Ca₂ZnN₂(001) (I4/mmm) with a Cu₂SnS₃(010) (Cc) overlayer was studied in ML-r2SCAN+rVV10, where its shortest distance across equals 2.04 Å.
Within ML-r2SCAN, EuAl2Te4 in P4/nbm is found to have an electron Frohlich coupling of 0.78.
Within ML-r2SCAN shifted to the HSE06 gap with spin–orbit coupling, K₂Pb₃I₈ in No. 12 is found to have an onset of direct absorption at 10 per μm of 3.11 eV.
Ru2GaAs in P21 was studied in ML-r2SCAN+rVV10, where its volume equals 14.3 Å³/atom.
Within ML-r2SCAN+rVV10 shifted to the HSE06 gap, P₄Ge₄ in No. 15 is found to have a refractive index at long wavelengths of 3.39.
Within ML-HSE06, ZnGaBO4 in I-4 is found to have a predicted band gap with spin-orbit coupling of 5.24 eV.
Within ML-r2SCAN+rVV10, P63/mmc La(0001) on Im-3m Mo(110) is found to have a contact potential of -1.32 eV.
Within ML-r2SCAN, Zr₃ZnAl in No. 63 is found to have a least unscreened plasma energy over polarisations of 1.84 eV.
SrNdO₂Cl in No. 63 was studied in ML-r2SCAN shifted to the HSE06 gap, where its Abbe number equals 40.4.
CrP₂S₈ in No. 15 was studied in ML-r2SCAN, where its mean phonon frequency equals 267 cm-1.
Within ML-r2SCAN, Na₂ZrO₃ in No. 15 (at 300 kelvin) is found to have a median speed (heat carriers) of 3.56 km/s.
Hf₃GeTe in No. 63 was studied in ML-r2SCAN, where its colour CIELAB (L*) equals 75.2.
Within ML-r2SCAN+rVV10, CuZn(110) on VB(101) (CrB structure) (remark: this method failed a lab check) is found to have a contact angle of 1 degrees.
Within ML-r2SCAN, Ra₃MgTaNbO₉ in No. 156 is found to have a vibrational free energy (100 K) of 53.9 meV/atom.
Mg₈AsNCl₁₀ in No. 1 was studied in ML-r2SCAN, where its mean phonon frequency equals 213 cm-1.
U₂Ti₄Ni₁₂AgP₈ in No. 186 was studied in ML-r2SCAN, where its isochoric specific heat at 298 K equals 0.348 J/(g K).